Pd (001)/BaSO₄ (001) interface
functional: ML-r²SCAN+rVV10 with HSE06 band edges
electron Schottky barrier: 4.56 eV

Zr (0001)/BeO (112̄0) interface
functional: ML-r²SCAN+rVV10 with HSE06 band edges
electron Schottky barrier: 4.51 eV

Os (0001)/TeO₂ (100) interface
functional: ML-r²SCAN+rVV10 with HSE06 band edges
electron Schottky barrier: 2.25 eV

Ir (001)/β-silicon nitride-structured Si₃N₄ (101̄0) interface
functional: ML-r²SCAN+rVV10 with HSE06 band edges
electron Schottky barrier: 3.82 eV

W(110) on CaMoO4(112) (scheelite structure)
functional: ML-r²SCAN+rVV10 with HSE06 band edges
electron Schottky barrier: 0.65 eV

CuPd (110)/BaF₂ (110) interface
functional: ML-r²SCAN+rVV10 with HSE06 band edges
electron Schottky barrier: 4.18 eV

Ir (111)/KMgF₃ (110) interface
functional: ML-r²SCAN+rVV10 with HSE06 band edges
electron Schottky barrier: 4.09 eV

Pt (111)/InTaO₄ (1̄11) interface
functional: ML-r²SCAN+rVV10 with HSE06 band edges
electron Schottky barrier: 2.63 eV

Ir(111) on YTaO4(−111) (M′-fergusonite structure)
functional: ML-r²SCAN+rVV10 with HSE06 band edges
electron Schottky barrier: 2.41 eV

Cu₃Au (111)/polar orthorhombic hafnia-structured ZrO₂ (110) interface
functional: ML-r²SCAN+rVV10 with HSE06 band edges
electron Schottky barrier: 2.34 eV

Al (001)/LiGaO₂ (100) interface
functional: ML-r²SCAN+rVV10 with HSE06 band edges
electron Schottky barrier: 0.90 eV

Ta (110)/NaF (110) interface
functional: ML-r²SCAN+rVV10 with HSE06 band edges
electron Schottky barrier: 1.91 eV

Bi (0001)/CaF₂ (111) interface
functional: ML-r²SCAN+rVV10 with HSE06 band edges
electron Schottky barrier: 3.98 eV

RuAl (110)/Ti-terminated PbTiO₃ (100) interface
functional: ML-r²SCAN+rVV10 with HSE06 band edges
electron Schottky barrier: 0.73 eV

Ni(111) on MgWO4(010) (wolframite structure)
functional: ML-r²SCAN+rVV10 with HSE06 band edges
electron Schottky barrier: 0.80 eV

Mo (110)/V₂O₅ (001) interface
functional: ML-r²SCAN+rVV10 with HSE06 band edges
electron Schottky barrier: 0.38 eV